| Compound | Functional | Remark | Modulus of elasticity in tension [GPa] |
|---|---|---|---|
| a-Si0.79Al0.1Y0.08Mg0.03O1.367N0.342 | ML-r2SCAN+rVV10 | a learned potential made the glass | 104 |
| melt-quenched amorphous Si0.49La0.27Mg0.24O1.62 | ML-r2SCAN+rVV10 | a learned potential made the glass | 84 |
| a-Ta42Nb41B17 (at.%) | ML-DFT-r2SCAN | a learned potential made the glass; the modulus is about 15% above a fully relaxed glass's | 153 |
| a-Ge25Si40Te35 (at.%) | ML-r2SCAN+rVV10 | a learned potential made the glass | 46 |
| amorphous C28H72 at 2.461 g/cm³ | ML-r2SCAN+rVV10 | a learned potential made the glass | 326 |
| a-B2O3–La2O3 (85 mol% B2O3, 15 mol% La2O3) | ML-r2SCAN+rVV10 | a learned potential made the glass | 53 |
| a-In2O3–Ga2O3–SnO2 (58.4 mol% In2O3, 18.6 mol% Ga2O3, 23 mol% SnO2) | ML-r2SCAN+rVV10 | a learned potential made the glass | 113 |
| a-Co65Ga22Zr10B3 (at.%) | ML-DFT-r2SCAN | a learned potential made the glass; the modulus is about 15% above a fully relaxed glass's | 131 |
| a-W5Si90N5 (at.%, ρ = 2.272 g/cm³) | ML-r2SCAN+rVV10 | a learned potential made the glass | 117 |
| a-B41N24Si23H12 (ρ = 2.636 g/cm³) | ML-r2SCAN+rVV10 | a learned potential made the glass | 236 |
| a-Si77C9N6O8 (at.%, ρ = 2.199 g/cm³) | ML-r2SCAN+rVV10 | a learned potential made the glass | 110 |
| amorphous Fe66B30W4 | ML-DFT-r2SCAN | a learned potential made the glass; the modulus is about 15% above a fully relaxed glass's | 206 |
| a-B2O3–Ga2O3 (91 mol% B2O3, 9 mol% Ga2O3) | ML-r2SCAN+rVV10 | a learned potential made the glass | 35 |
| a-Ga42Te24S34 (at.%) | ML-r2SCAN+rVV10 | a learned potential made the glass | 38 |
| amorphous Zn80H20 at 2.286 g/cm³ | ML-r2SCAN+rVV10 | a learned potential made the glass | 90 |
| a-Zr44Pd43Cu13 (at.%) | ML-DFT-r2SCAN | a learned potential made the glass; the modulus is about 15% above a fully relaxed glass's | 83 |